formula; system; theory; remark; transition level below conduction band (+1/0) [eV]
defect-spinel Al2S3; Br(S); ML-r²SCAN with HSE06 band edges; further charges may be stable; 0.1